A fitted model's guesses for possibly hypothetical materials (not calculations).

V16OSe15 [#42] was studied in ML-r²SCAN, where its bulk modulus equals 84 GPa.

Within ML-r2SCAN+rVV10, triclinic HfZrO4(001) [baddeleyite (001)]/BeTe(100) (remark: this method failed a lab check) is found to have a work of separation of 1.71 J/m².

Within ML-r2SCAN+rVV10, AlAsSe4 [#15] is found to have a mean linear thermal expansion at 300 K of 18.7 ppm/K.

CaPd2Al5 [#107] was studied in ML-r²SCAN, where its plasma frequency equals 5.29 eV.

Within ML-RPBE, a Ni2FeTaO6(10-17) slab [#146] is found to have an adsorption energy of H by RPBE of -0.62 eV.

Within ML-r2SCAN+rVV10, amorphous Ta39La39Hf22 oxide (remark: a learned potential made the glass) is found to have a density of 7.63 g/cm³.

Sc8Ga4CN3 [P-3m1] was studied in ML-r²SCAN, where its shear modulus equals 81 GPa.

Within ML-r²SCAN, Ag2Au3Zn6 [Cmmm] is found to have a plasma frequency of 7.18 eV.

Within ML-r²SCAN, Ca4MnPd3Se8O24 [#2] is found to have an electronic permittivity of 3.90.

Within ML-r²SCAN, NaSr5Zr4PVN12 [#99] is found to have a bulk modulus of 122 GPa.

Within ML-HSE06, a RbPrCdS3(10-10) slab [#186] (from the bulk band edges) (remark: 4f levels left out) is found to have an ionization energy of 5.26 eV.

Within ML-r2SCAN, quasi-harmonic to first order, Ca3Ge2O7 [#139] is found to have a mean linear thermal expansion at 300 K by r2SCAN of 10.1 10⁻⁶/K.

Within ML-r2SCAN+rVV10, Nb2O5(100)/AlN(11-20), coincidence cell 4 (remark: this method failed a lab check) is found to have a work of separation of 2.91 J/m².

Within ML-r²SCAN, magnesium orthotitanate (Mg2TiO4) [#74] is found to have an electronic permittivity by r2SCAN of 3.90.

amorphous Si87Ti13 oxide was studied in ML-r²SCAN (remark: a learned potential made the glass), where its estimated gap with tail states equals 4.00 eV.

Within ML-HSE06+SOC, the junction between ZnS and AlSb0.3125P0.6875, strained to AlP0.6875Sb0.3125 (110) (remark: this method failed a lab check) is found to have a hole barrier from the first layer into the second of -1.26 eV.

Within ML-r²SCAN, a Sc3InO(100) slab [#47] is found to have a work function of 3.11 eV.

Within ML-G0W0 with spin-orbit coupling, HfSb2O4S [#123] is found to have an estimated band gap of 1.17 eV.

Within ML-r2SCAN+rVV10, amorphous Si44Cu35Zr21 oxynitride with 38% N (remark: a learned potential made the glass) is found to have a density of 4.16 g/cm³.

Sr2CdSeS3O3 [Cc] was studied in ML-r²SCAN, where its estimated band gap equals 2.14 eV.

Within ML-r2SCAN, quasi-harmonic to first order, Zr3Pa3TiSb4P4Pd [P4/nmm] is found to have a mean linear thermal expansion at 300 K by r2SCAN of 9.7 10⁻⁶/K.

PrMo2Ti2C [#123] was studied in ML-PBEsol, where its phonon-limited resistivity at 300 K equals 37.7 μΩ cm.

Ag2BiInS4 [#31] was studied in ML-r²SCAN, where its hole mass equals 0.94 m_e.

Na2MnF6 [#225] was studied in ML-r2SCAN+U and HSE06, where its static dielectric constant equals 5.71.